Task: estimate the ML-r²SCAN and HSE06 result for Y3MoO7 [C2221].
Answer: maximum thickness-shear electromechanical coupling coefficient k² 0.0 %

Q: What does ML-r2SCAN give for Zn2MoO5 (10-1) [P1] (from the bulk band edges)?
A: The E_vac − E_CBM is 4.42 eV.

Task: estimate the ML-r²SCAN+rVV10 result for KLiMgS2 [I-4m2].
Answer: predicted band-gap deformation potential dE_g/d ln V -3.84 eV

Task: estimate the ML-r²SCAN+rVV10 and r²SCAN result for Ba3La2S6 [C2/c].
Answer: stabilisation energy of the electron polaron 81 meV

Q: What does ML-r2SCAN give for Sc2Rh2Zn [Immm]?
A: The resistivity–mean free path product (ρλ) is 13.2 ×10⁻¹⁶ Ω m².

Q: What does ML-r2SCAN give for La3Mg2Au3In [Amm2]?
A: The elastic constant C66 is 35.5 GPa.

Q: What does ML-r2SCAN give for Sr6N3I2F [P-3m1]?
A: The in-plane (ab) hole effective mass is 8.8 m_0.

Q: What does ML-r2SCAN give for KCa4UO6F3 [P-1]?
A: The hole DOS effective mass is 6.2 m_0.